crystal & symmetry & system & functional & remark & result \\
\hline
(201)-oriented Au$_{2}$Sc$_{5}$Si$_{2}$ surface & No. 64 & - & ML-DFT-r2SCAN & - & work function φ 3.73 eV \\
Ru(0001) on Sn-ended Ti2SnC(0001) (211 MAX structure) & - & - & ML-r²SCAN+rVV10 & this method failed a lab check & ideal work of separation (W$_{sep}$) 3.60 J m-2 \\
Ta–Y–Si–O glass (20 at.% Ta, 7.2 at.% Y, 4.1 at.% Si and 68.8 at.% O) & - & - & ML-r²SCAN+rVV10 & a learned potential made the glass & density (d) 6.64 g/cc \\
Cd3Hg5Te3Ir6Se14 & C2/c & Li on Hg's site & ML-r²SCAN with HSE06 band edges & further charges may be stable & ε(-/0) − E$_{v}$ 0.04 eV \\
VNaO$_{2}$F$_{2}$ & No. 4 & point defect Al$_{\mathrm{V}}$ & ML-DFT-HSE06 & further charges may be stable & ε(-/0) − E$_{v}$ 2.54 eV \\
RbLaTi2O6 & C2/c & - & ML-DFT-r2SCAN & - & average electron effective mass 6.0 m_e \\
TiBaSiO$_{5}$ & No. 15 & - & ML-DFT-r2SCAN & - & optical dielectric constant 4.28 \\
Li2W5S12 & P2 & - & ML-r²SCAN and r²SCAN+rVV10 & - & static ε$_{r}$ 9.9 \\